Ba2Sn3O8 in R-3m by ML-DFT-r2SCAN => shear modulus G 40.0 GPa
ML antimony telluride/arsenic(0001) interface by ML-r2SCAN+rVV10 => unrelaxed separation energy per unit area 0.29 J m⁻²
Cs4Sc2TiSe11(221) in C2/m by ML-r2SCAN+rVV10 => surface energy per unit area 0.32 J m⁻²
Ta4C3Ir(110) in Pm-3m by ML-RPBE => RPBE adsorption energy of N -1.32 eV
C13H13FO4 in P21 by ML-r2SCAN+rVV10 => conduction-band effective mass 8.1 m₀
Zn0.1875Cd0.8125Se/InAs0.375P0.625 on Zn0.875Cd0.125Se(001) by ML-HSE06 + SOC (remark: this method failed a lab check) => Ec(InAs0.375P0.625) - Ec(Zn0.1875Cd0.8125Se) 0.14 eV
Li3MgPd2 in Pmm2, Li and Pd on each other's sites, charge: 0 by ML-DFT-r2SCAN => defect formation energy E_form of a closely spaced antisite pair 0.47 eV
Ti8CN2 in C2/m, (20-1) surface by ML-RPBE => RPBE adsorption energy of Cl -2.74 eV
Cu5Ga3Al2O9S(103) in C2 by ML-DFT-r2SCAN => surface energy per unit area 1.07 J m⁻²
Cu3Au(111) on top of yttrium fluoride (001) by ML-r2SCAN+rVV10 with HSE06 band edges => n-SBH 4.62 eV
YPu5Zr3Ru3 in Pmn21 by ML-DFT-r2SCAN => ΔHf -0.25 eV atom⁻¹
NaScTe2(0001) in R-3m, from the bulk band edges by ML-DFT-HSE06 => ionization potential 2.81 eV
SrPt3Si2 in F-43m by ML-DFT-PBEsol => ΔHf -0.76 eV atom⁻¹
LiCuZrSe3 in P-4 by ML-DFT-r2SCAN => isotope-pure κph at T = 300 K, averaged over directions (BTE, r2SCAN) 2.05 W m-1 K-1
amorphous 58P2O5·42Ta2O5 by ML-DFT-r2SCAN (remark: a learned potential made the glass) => static relative permittivity εr 10.2
K2Sn(SeO4)2 in R-3m, temperature: 300 K by ML-DFT-r2SCAN => isotopically pure κph 0.75 W m-1 K-1